Approximate values from a learned model for possibly hypothetical materials.

Within ML-r²SCAN, Ca10(PS4)6Np (#147) is found to have a minimum lattice thermal conductivity κ_min of 0.696 W/m·K.

Within ML-r²SCAN, Tm2Pd4GaGe3 (#115) (remark: probably metallic, and in good metals electrons carry most of the heat) is found to have a minimum lattice thermal conductivity κ_min of 0.642 W/m·K.

HfZn8Cu3 (#9) was studied in ML-r²SCAN (remark: probably metallic, and in good metals electrons carry most of the heat), where its minimum lattice thermal conductivity κ_min equals 0.90 W/m·K.

Within ML-r²SCAN, Sc2PtIn (#225) (remark: probably metallic, and in good metals electrons carry most of the heat) is found to have a minimum lattice thermal conductivity κ_min of 0.600 W/m·K.

Within ML-r2SCAN+U, NbHfO3 (#9) is found to have a minimum lattice thermal conductivity κ_min of 1.31 W/m·K.

U3Ru4Al12 (#187) was studied in ML-r²SCAN (remark: probably metallic, and in good metals electrons carry most of the heat), where its minimum lattice thermal conductivity κ_min equals 1.02 W/m·K.

Nd2MoO6 (#14) was studied in ML-r²SCAN, where its minimum lattice thermal conductivity κ_min equals 0.99 W/m·K.

Within ML-r²SCAN, Ni6CoPt (#123) (remark: probably metallic, and in good metals electrons carry most of the heat) is found to have a minimum lattice thermal conductivity κ_min of 1.28 W/m·K.

Y4ZnTe3 (#65) was studied in ML-r2SCAN+rVV10 (remark: probably metallic, and in good metals electrons carry most of the heat), where its minimum lattice thermal conductivity κ_min equals 0.542 W/m·K.

Within ML-r²SCAN, Fe2TcTl (#139) (remark: probably metallic, and in good metals electrons carry most of the heat) is found to have a minimum lattice thermal conductivity κ_min of 0.695 W/m·K.

Eu3P2Ge4 (C2/m) was studied in ML-r²SCAN (remark: probably metallic, and in good metals electrons carry most of the heat), where its minimum lattice thermal conductivity κ_min equals 0.586 W/m·K.

Within ML-r²SCAN, Y3Mg2Fe4Pd5Pt4 (#62) (remark: probably metallic, and in good metals electrons carry most of the heat) is found to have a minimum lattice thermal conductivity κ_min of 0.742 W/m·K.

Ca4Y2Mg5Ag (#51) was studied in ML-r²SCAN (remark: probably metallic, and in good metals electrons carry most of the heat), where its minimum lattice thermal conductivity κ_min equals 0.558 W/m·K.

Within ML-r²SCAN, Al5Fe2Ni3Ge10 (P3) (remark: probably metallic, and in good metals electrons carry most of the heat) is found to have a minimum lattice thermal conductivity κ_min of 1.05 W/m·K.

Fe2SiGeO6 (#12) was studied in ML-r2SCAN+U, where its minimum lattice thermal conductivity κ_min equals 1.80 W/m·K.

Nb4Ta5V (#123) was studied in ML-r²SCAN (remark: probably metallic, and in good metals electrons carry most of the heat), where its minimum lattice thermal conductivity κ_min equals 0.695 W/m·K.

LiBiTa4O12 (#31) was studied in ML-r2SCAN+U, where its minimum lattice thermal conductivity κ_min equals 1.20 W/m·K.

Within ML-r²SCAN, TiNbAg2Pd2Pt2 (#8) (remark: probably metallic, and in good metals electrons carry most of the heat) is found to have a minimum lattice thermal conductivity κ_min of 0.798 W/m·K.

Ag2Ir3Mg (#1) was studied in ML-r²SCAN (remark: probably metallic, and in good metals electrons carry most of the heat), where its minimum lattice thermal conductivity κ_min equals 0.765 W/m·K.

YGa6Fe6Ir (Ia-3d) was studied in ML-r²SCAN (remark: probably metallic, and in good metals electrons carry most of the heat), where its minimum lattice thermal conductivity κ_min equals 0.98 W/m·K.

BiCuO4 (#7) was studied in ML-r²SCAN, where its minimum lattice thermal conductivity κ_min equals 0.96 W/m·K.

Y2Ga5Ni4Ir (#71) was studied in ML-r²SCAN (remark: probably metallic, and in good metals electrons carry most of the heat), where its minimum lattice thermal conductivity κ_min equals 0.94 W/m·K.

Within ML-r²SCAN, O5MnGe2 (#140) is found to have a minimum lattice thermal conductivity κ_min of 1.54 W/m·K.

Na2Tl3Sb2F14 (#11) was studied in ML-r²SCAN, where its minimum lattice thermal conductivity κ_min equals 0.462 W/m·K.

RbSr2Si3 (#70) was studied in ML-r²SCAN (remark: probably metallic, and in good metals electrons carry most of the heat), where its minimum lattice thermal conductivity κ_min equals 0.532 W/m·K.

Ge6TeS5 (#12) was studied in ML-r2SCAN+rVV10, where its minimum lattice thermal conductivity κ_min equals 0.735 W/m·K.

Within ML-r²SCAN, Ba2Pd2Sn (#71) (remark: probably metallic, and in good metals electrons carry most of the heat) is found to have a minimum lattice thermal conductivity κ_min of 0.385 W/m·K.

Cr4Ca (#47) was studied in ML-r²SCAN (remark: probably metallic, and in good metals electrons carry most of the heat), where its minimum lattice thermal conductivity κ_min equals 0.87 W/m·K.

CrP2B7 (#5) was studied in ML-r2SCAN+rVV10, where its minimum lattice thermal conductivity κ_min equals 2.91 W/m·K.

Within ML-r²SCAN, Sr8Ti3Al15Ga6Ir5 (#123) (remark: probably metallic, and in good metals electrons carry most of the heat) is found to have a minimum lattice thermal conductivity κ_min of 0.739 W/m·K.

Sc6Ge3SeS2 (#12) was studied in ML-r²SCAN (remark: probably metallic, and in good metals electrons carry most of the heat), where its minimum lattice thermal conductivity κ_min equals 0.96 W/m·K.

Within ML-r²SCAN, Sc3AgAl (#63) (remark: probably metallic, and in good metals electrons carry most of the heat) is found to have a minimum lattice thermal conductivity κ_min of 0.83 W/m·K.